Machine-learning estimates, not calculations

Crystal	Functional	Remark	Interfacial work of separation [J/m^2]
CoAl(110)/LaScO₃(001) (orthorhombic perovskite type)	surrogate r2SCAN+rVV10	this method failed a lab check: a work of adhesion's change between two substrates	1.56
Re(0001)/ZrC(110) (rock salt type)	surrogate r2SCAN+rVV10	this method has passed no lab check, and failed one on pairs that react	4.92
Pt(001)/MgAl₂O₄(001) (spinel type)	surrogate r2SCAN+rVV10	this method failed a lab check: a work of adhesion's change between two substrates	1.13
cubic Co₂MnAl(100)/orthorhombic Cr₃C₂(001) interface	surrogate r2SCAN+rVV10	-	5.32
Sc(0001) on B-ended MoB2(0001) (rhombohedral MoB2 structure)	surrogate r2SCAN+rVV10	this method has passed no lab check, and failed one on pairs that react	5.38
P4/nmm ZrS(001) on Pca21 CoAsS(010)	surrogate r2SCAN+rVV10	this method failed a lab check: work of separation	0.65
Fd-3m YIr2(100) on Pm-3n Nb3Sn(100)	surrogate r2SCAN+rVV10	-	5.09
orthorhombic NiGe(001)/cubic Ca(111) interface	surrogate r2SCAN+rVV10	-	2.36